Surrogate-model predictions

Q: What does ML-estimated r²SCAN+rVV10 give for zirconium monosilicide (010) covered by Nb3Te4(10-10)?
A: The W_sep is 1.4 J/m^2.

Q: What does ML-estimated r²SCAN+rVV10 give for P4/mmm NbIr(101) on Pna21 BeSiN2(100) (remark: this method failed a lab check: work of separation)?
A: The W_sep is 4 J/m^2.